According to ML-r²SCAN, Sc2TiO5 (Pnma) has an electron polaron binding of 363 meV.